Estimates, from a fitted model

For each compound: ML-estimated compression modulus [gigapascals]; ML-estimated thermal conductivity [W/(cm K)]; ML-estimated enthalpy of formation [eV/atom]; ML-estimated Debye θ [K]; ML-estimated volume per atom [Å³]
tetragonal V<sub>5</sub>Al<sub>3</sub> (#140) is 150 0.095 -0.24 472 14.41
orthorhombic ZrSnAu (#62) is 120 0.097 -0.60 256 20.3
CdCo<sub>3</sub>Ge is 140 0.120 -0.04 340 13.34
MgVRu is 130 0.149 -0.18 378 15.39
Cu<sub>2</sub>SCS<sub>3</sub> is 37 0.0249 -0.09 236 18.39
Al3GeRu2 is 170 0.089 -0.59 433 14.46
SrSi<sub>2</sub>NiO<sub>6</sub> is 110 0.0378 -2.87 554 11.69
Gd<sub>0.04</sub>Eu<sub>0.96</sub>O is 110 0.0230 -3.18 343 16.96